an ML model of an optimally tuned hybrid with spin-orbit coupling gives Cd2ZnMg6Te9 (No. 15) a predicted Eg of 3.01 eV.
ML-HSEsol predicts that GaBi3Te6 (No. 157) has a predicted Eg of 0.54 eV.
ML-HSE06 hybrid DFT predicts that LiCuFeSnS4 (Pna21) has a predicted Eg of 1.93 eV.
ML-HSE06 hybrid DFT predicts that CoSrO3 (No. 166) has a predicted Eg of 0.00 eV.